Properties predicted by machine learning (not calculations).

LaLu3Ti4O14 (R32), (0001) surface, from the bulk band edges by ML-r2SCAN+U => ionization potential 6.0 eV
interface of CdSe1−xTex (x = 0.625) with MgSe1−xTex (x = 0.75) grown on CdTe(001) by ML-HSE06 + SOC (remark: this method failed a lab check) => electron barrier from the first layer into the second 1.1 eV